Estimated by a model fitted to DFT

We ran ML-HSE06 on the Si–Zn complex (Si$_\text{Zr}$–Zn$_\text{Zr}$) in monoclinic ZrO$_{2}$ and found that its binding energy (Fermi level at the host's own trapped hole's level, energy cost of separating the pair) is 0.6 eV.
We ran estimated r2SCAN on Ta migration by the vacancy mechanism in CoSi2 [Fm-3m] (fluorite-type, on Si's site, paired with a vacancy of Si) and found that its migration barrier is 2.11 eV.
We ran ML-estimated HSE06 on the B–Co complex (B$_\text{Ge}$–Co$_\text{Ge}$) in zincblende Si$_{0.5}$Ge$_{0.5}$ (ordered alloy) and found that its binding energy ((B$_\text{Ge}$–Co$_\text{Ge}$)$^{-}$ from B$_\text{Ge}^{-}$ + Co$_\text{Ge}^{0}$, energy cost of separating the pair) is 0.07 eV.
When diffusion of In-site W via In vacancies in bixbyite In$_{2}$O$_{3}$ (q=-2) is calculated with surrogate r2SCAN, the migration barrier is 3.12 eV.
When S on N's site next to Zn on Si's site in β-Si3N4 [P63/m] is calculated with ML-estimated HSE06, the binding energy ((S$_\text{N}$–Zn$_\text{Si}$)$^{-}$ from S$_\text{N}^{+}$ + Zn$_\text{Si}^{2-}$, energy cost of separating the pair) is 2.1 eV.
When the Li–Cl complex (Li$_\text{In}$–Cl$_\text{i}$) in zincblende InP [#216] is calculated with estimated HSE06 (remark: shallow levels aren't counted), the ε(−/0) − E$_{v}$ is 0.27 eV.
We ran ML-estimated HSE06 on Sn on Ge's site next to interstitial N in diamond-cubic Ge [Fd-3m] and found that its binding energy ((Sn$_\text{Ge}$–N$_\text{i}$)$^{0}$ from Sn$_\text{Ge}^{0}$ + N$_\text{i}^{0}$, energy cost of separating the pair) is 0.2 eV.
We ran estimated HSE06 on the Na–Sc complex (Na$_\text{Ge}$–Sc$_\text{Ge}$) in tetragonal GeO$_{2}$ and found that its binding energy (neutral pair from neutral constituents, energy cost of separating the pair) is 1.19 eV.